Surrogate-model predictions

At the estimated HSE06 level, Al in place of one C atom paired with substitutional Ti on the Si sublattice in 4H-SiC (P63mc) (remark: shallow levels aren't counted) shows an energy of the 0/-1 transition below the conduction band bottom of 1.54 eV. At the estimated HSE06 level, the Be_i defect and As occupying one Al site side by side in wurtzite AlN (remark: shallow levels aren't counted) shows a transition level below conduction band (+4/+2) of 3.96 eV.